Values estimated by a neural network for real and hypothetical materials (not first-principles results):

Na3AgO2 in Ibam, orthorhombic by ML-r2SCAN meta-GGA → electron effective mass 0.63 mₑ
amorphous Si10Sb18Te17Se55 (at.%) by ML-r²SCAN+rVV10 (remark: a learned potential made the glass) → modulus of elasticity 16.4 GPa
amorphous In42Ga34Zn24 oxide by ML-r2SCAN meta-GGA (remark: a learned potential made the glass) → low-frequency dielectric constant 14.0
NaHfO(AsO4) in Pna2_1, orthorhombic, (100) face, from the bulk band edges by ML-r2SCAN meta-GGA → IP 7.74 eV
CaMnTe2 in Pnma, orthorhombic by ML-r²SCANh (remark: without LO-TO splitting) → highest phonon wavenumber at q = 0 (without LO–TO splitting) 234 cm-1
FeNiSi6 in C2/m, monoclinic by ML-r2SCAN meta-GGA → estimated bandgap 0.00 eV
Hf6Ga2Sb6TeN in Cmm2, orthorhombic by ML-r2SCAN meta-GGA → bulk resistivity at room temperature 48 μΩ cm
K2LiIrF6 in Fm-3m, cubic by ML-r2SCAN meta-GGA → bulk modulus B 55 GPa
HfSi2/AlGaSb2 (110) metal-semiconductor junction by ML-r2SCAN meta-GGA → γ_int 0.87 J/m2
Cu2BeSiS4 in I-42m, N on S's site by ML-HSE06 hybrid DFT (remark: further charges may be stable) → E(-/0) - E_VBM 0.55 eV
AgGa2SbTe2 (112) surface in I-4m2, tetragonal, from the bulk band edges by ML-HSE06 hybrid DFT → IP 5.03 eV
Sn2GeSeS2 in Cmce by ML-r²SCAN+rVV10 → bulk modulus B 27.9 GPa
film of cubic Ca (111) on SnSe (100) (Pnma) by ML-r²SCAN+rVV10 with HSE06 band edges (remark: this method failed a lab check) → n-type SBH -0.02 eV
La2MgRaO5 (10-1) surface in P2/c, monoclinic by ML-r²SCAN+U → IP 4.31 eV
Pnma K2SO4(100) on P63/mmc CuAlO2(11-20) by ML-r²SCAN+rVV10 with HSE06 band edges → band offset VBM(K2SO4) − VBM(CuAlO2) -3.01 eV
BaIr2Al2 (100) surface in I4/mmm, tetragonal by an ML model of the study of adsorption in HSE06 (starting from r²SCAN's structures) → DFT-HSE06 adsorption energy of atomic hydrogen -0.90 eV
amorphous B67Si21Li12 oxide by ML-r²SCAN with HSE06's shift (remark: a learned potential made the glass; this method failed a lab check) → estimated optical band gap Eg from the Tauc plot 7.74 eV
Cs3(AsF6)F2 in C222, orthorhombic by ML-r²SCAN+rVV10 → effective mass of a hole (m*h) 9.0 mₑ
Ca (111)/γ-LiAlO2-type LiAlO2 (100) interface by ML-r²SCAN+rVV10 (remark: this method failed a lab check) → ideal work of separation 0.56 J/m2
LuGa3O6 in R3, (12-32) surface by ML-r2SCAN meta-GGA → IP 6.34 eV
Cd2Si2AsP3 in C2, monoclinic, Va_P by ML-DD-RSH-CAM (remark: further charges may be stable) → E(-/0) - E_VBM 0.91 eV
Si0.8125Ge0.1875/Si0.9375Sn0.0625 on Si0.25Ge0.75(110) by ML-HSE06 + SOC (remark: this method failed a lab check) → band offset CBM(Si0.9375Sn0.0625) − CBM(Si0.8125Ge0.1875) -0.04 eV
Th2MnBe2ReB10 in Pmm2, orthorhombic by ML-r²SCAN+D4 → shear modulus μ 190 GPa
Zr2TaAl2 (210) surface in P4/mbm, tetragonal by ML-r²SCAN+rVV10 → work function Φ 4.12 eV